Estimates, from a fitted model

Columns: ML-estimated work function [eV]; ML-estimated bulk modulus [GPa]; ML-estimated highest phonon frequency ω_max [cm⁻¹]
CdO3 (#113), 5.58 72 1020
TlBi0.1Sb0.9Te2 (#166), 4.73 34 128
K2.56Rb0.44Ge2Au3, 2.66 27 254
IrC, 5.44 310 750
NdS3, 4.96 56 453
SiSb2Te2O3, 4.84 34 799
CsTbSe2, 4.07 39 179
Ta2SiTe4, 4.44 49 404
AlSr2, 2.54 23 209
Nd0.2Eu0.8B6, 3.35 150 1300
CrO2PS2, 5.06 34 965
Ho3Al, 3.27 53 196
GdNaTe2, 4.39 30 159
ZrAs1.56Sm0.02Se0.39, 4.67 120 260
La0.32Nd0.68B6, 2.71 170 1189
NiB2, 5.31 240 860
YS2, 4.36 80 418
PdK4C22, 3.28 75 1732
NbTe, 4.29 100 233
Ga2Ti, 4.23 110 278
Si0.68Ge0.32, 4.93 90 492
CsAuCl4, 5.31 12 375
CuH5CBr3N2, 5.16 14 3200
MnI, 4.12 22 210